Machine-learning estimates, not calculations

## LaSe(100) with a Nb3Au(110) overlayer
ML-predicted r2SCAN+rVV10 results
work of separation: 2.02 J/m²